Estimates for ideal, clean interfaces

* antifluorite-type Na2O(111) covered by Ti(0001): estimated r²SCAN+rVV10 (remark: this method failed a lab check: a work of adhesion's change between two substrates) interfacial work of separation 1 J m⁻²
* hexagonal Ti(10-10) with a cubic YP(100) overlayer: estimated r²SCAN+rVV10 interfacial work of separation 2.46 J m⁻²
* cubic Fe3O4(100) with a B1 TbTe(100) overlayer: estimated r²SCAN+rVV10 interfacial work of separation 2.1 J m⁻²
* hexagonal YB2(10-10) with a hexagonal ScTe(10-11) overlayer: estimated r²SCAN+rVV10 interfacial work of separation 3.27 J m⁻²
* Fm-3m Ir(110) on Pm-3m CoAl(110): estimated r²SCAN+rVV10 interfacial work of separation 5.34 J m⁻²
* Pnma ZrPtGe(101) on P63mc AlN(10-10): estimated r²SCAN+rVV10 (remark: this method failed a lab check: work of separation) interfacial work of separation 2.32 J m⁻²
* monoclinic SrNb2O6(010) with a NiAs-type RhTe(10-10) overlayer: estimated r²SCAN+rVV10 (remark: this method failed a lab check: work of separation) interfacial work of separation 0.38 J m⁻²
* Cmcm FeAl6(001) on Fm-3m Co2MnSn(111): estimated r²SCAN+rVV10 interfacial work of separation 4.34 J m⁻²
* P63/mmc Lu(10-10) on Pnma NiGe(101): estimated r²SCAN+rVV10 interfacial work of separation 3.49 J m⁻²
* Sn-terminated orthorhombic perovskite-type CaSnO3(010) covered by Fe(110): estimated r²SCAN+rVV10 (remark: this method failed a lab check: a work of adhesion's change between two substrates) interfacial work of separation 2.4 J m⁻²
* hexagonal TaB2(10-11) with a cubic AuZn(111) overlayer: estimated r²SCAN+rVV10 interfacial work of separation 2.15 J m⁻²
* cation-ordered rock-salt Li3NbO4(100) with a full-Heusler Co2MnSn(100) overlayer: estimated r²SCAN+rVV10 (remark: this method failed a lab check: work of separation) interfacial work of separation 1.91 J m⁻²
* rhombohedral InBO3(10-14) with a rhombohedral HgIn(01-12) overlayer: estimated r²SCAN+rVV10 (remark: this method failed a lab check: work of separation) interfacial work of separation 0.8 J m⁻²
* rhombohedral Al2O3(0001) with an orthorhombic RuB2(100) overlayer: estimated r²SCAN+rVV10 (remark: this method failed a lab check: work of separation) interfacial work of separation 1.4 J m⁻²
* orthorhombic Sr2Nb2O7(010) with a monoclinic Ta2Se3(10-1) overlayer: estimated r²SCAN+rVV10 (remark: this method failed a lab check: work of separation) interfacial work of separation 0.33 J m⁻²
* orthorhombic AlGaN2(100) [wurtzite (11-20)] with a hexagonal K3P(10-10) overlayer: estimated r²SCAN+rVV10 interfacial work of separation 0.74 J m⁻²
* orthorhombic SrV2O6(100) with a hexagonal Ru(0001) overlayer: estimated r²SCAN+rVV10 (remark: this method failed a lab check: work of separation) interfacial work of separation 0.78 J m⁻²
* body-centered cubic W(110) with a cubic CoGa(110) overlayer: estimated r²SCAN+rVV10 interfacial work of separation 4.67 J m⁻²
* rock salt-type NaF(001) covered by Ca(111): estimated r²SCAN+rVV10 (remark: this method failed a lab check: a work of adhesion's change between two substrates) interfacial work of separation 0.36 J m⁻²
* P-421m BaS3(100) on Fmmm Cs2P3(001): estimated r²SCAN+rVV10 interfacial work of separation 0.35 J m⁻²
* Fm-3m CsF(100) on P-3m1 TiS2(0001): estimated r²SCAN+rVV10 interfacial work of separation 0.29 J m⁻²
* tetragonal ZnSnAs2(100) with a lorándite TlAsS2(001) overlayer: estimated r²SCAN+rVV10 interfacial work of separation 0.55 J m⁻²
* trigonal Ho2O2Se(0001) with a hexagonal Pr(0001) overlayer: estimated r²SCAN+rVV10 (remark: this method failed a lab check: work of separation) interfacial work of separation 2.01 J m⁻²
* tetragonal ScPO4(100) with a tetragonal HfH2(101) overlayer: estimated r²SCAN+rVV10 (remark: this method failed a lab check: work of separation) interfacial work of separation 1.15 J m⁻²